Machine-learning estimates (not calculations).

We ran ML-r²SCAN on a-Al2O3 with a Ni3Ti metal gate, with 7 interfacial O atoms per nm² (remark: a learned potential made the glass; this method failed a lab check) and found that its effective workfunction Φ_eff is 5.02 eV. When Mg and Ge on each other's sites in Mg6GeO8 [Fm-3m] (charge: 0) is calculated with ML-r²SCAN, the swap energy ΔE_swap for two nearby atoms is 1.97 eV. We ran ML-r2SCAN+rVV10 on Cl7PrTc [P21] (remark: 4f levels left out) and found that its predicted VBM–CBM gap is 1.83 eV. We ran ML-r²SCAN on VP/BeTe(001) and found that its interface energy per unit area is 1.58 J/m2. When IrMg4Mn [I422] is calculated with ML-r²SCAN, the ρ(300 K) is 31.0 micro-ohm cm. We ran ML-r²SCAN on Ga2Ni4P5Tb5Ti6 [P3m1] and found that its mean linear CTE at 300 K is 9.5 ppm/K. We ran ML-r2SCAN+rVV10 with HSE06 band edges on Bi(0001) on Si3N4(10−10) (α-silicon nitride structure) and found that its barrier height Φ_Bn is 3.94 eV. When RbHoBr4 [C2/c] is calculated with ML-HSE06, the electronic part of the relative permittivity (ε_el) is 2.94. When SrAuF5 [P-1] is calculated with ML-r²SCAN, the average lattice thermal conductivity κ_L at 300 K without isotope scattering (Boltzmann transport equation, r2SCAN) is 1.56 W m-1 K-1. We ran ML-r²SCAN on B2OsSiY [C2/m] and found that its B_0 is 185 GPa. We ran ML-r2SCAN+rVV10 with HSE06 band edges on Pnma SrZrO3(001) deposited on I-4 Cu2ZnGeTe4(001) and found that its VBO (SrZrO3 relative to Cu2ZnGeTe4) is -3.04 eV. We ran an ML model of a dielectric-dependent hybrid + SOC on the Ag0.5K0.5TaO3/Bi0.5La0.5GaO3 heterojunction, (001) orientation, at the in-plane lattice constant of PrScO3 (remark: this method failed a lab check) and found that its VBO (K0.5Ag0.5TaO3 relative to La0.5Bi0.5GaO3) is -0.39 eV. We ran ML-r²SCAN on the (11-22) surface of AcHgTl [P63/mmc] and found that its vacuum work function is 3.25 eV. When the (0001) surface of Cr2Se3 (chromium(III) selenide) [P-31c] is calculated with ML-r²SCAN, the surface energy is 0.57 J/m2. When Cu3S4Sc [I-42m] is calculated with ML-r²SCAN, the predicted VBM–CBM gap is 0.00 eV. When ZrN on GaN(10-10) is calculated with ML-r²SCAN, the interface energy per unit area is 0.75 J/m2.